| compound | space group | method | ΔHf [eV/atom] |
|---|---|---|---|
| Gd14AgH14I23Br7 | P3m1 | ML-r2SCAN+rVV10 | -1.37 |
| CuIn4AlSe8 | P-42m | ML-r2SCAN+rVV10 | -0.67 |
| TlGeSF5 | P-1 | ML-DFT (r2SCAN) | -2.15 |
| VCu2Zn3 | P6/mmm | ML-DFT (r2SCAN) | -0.05 |
| CsBiCo2Cl8 | R-3 | ML-r2SCAN+U | -1.26 |
| ordered Ca0.5Ba0.5MgGe | P-3m1 | ML-DFT (r2SCAN) | -0.57 |
| Ca2AgIn | Fm-3m | ML-DFT (r2SCAN) | -0.42 |
| W16Mo15Ru | Immm | ML-DFT (LDA) | 0.01 |